We used a machine-learned model to estimate what the named method would give for every value below; these are not calculations or measurements. Some random noise has been added.

If estimated DFT (r2SCAN) is used for aluminum at an interstitial site at the boundary between SiGe(100) and a film of Pt₂Si (ThH2 type) (remark: an idealized interface), the resulting best-site segregation energy is -2.3 eV.
The value we adopt for the estimated DFT (r2SCAN) interfacial dopant segregation energy of one germanium atom in place of a host Si atom at the Ti₅Sn₃/Si(100) interface (remark: an idealized interface) is -0.21 eV.
The estimated DFT (r2SCAN) value of the dopant segregation energy for aluminum substituting for Si at an interface site in the PdSn₃/Si(100) stack (remark: an idealized interface) is -0.98 eV.
Result for phosphorus substituting for Si located at the Si(110)/HfGa₃ (relaxed from COD 1522705) boundary (remark: an idealized interface), estimated DFT (r2SCAN) level, interface segregation energy: -0.8 eV.
We consider interstitial molybdenum sitting between the ZrGe (FeB type) film and the Ge(100) surface (remark: an idealized interface), for which the estimated DFT (r2SCAN) dopant segregation energy (best interface site relative to the semiconductor interior, negative if the interface is preferred) is -3.1 eV.
Using estimated DFT (r2SCAN), we find that the best-site segregation energy for Nb₃Ge (A15) on Ge(110) with interstitial nitrogen at the interface (remark: an idealized interface) is -3.0 eV.
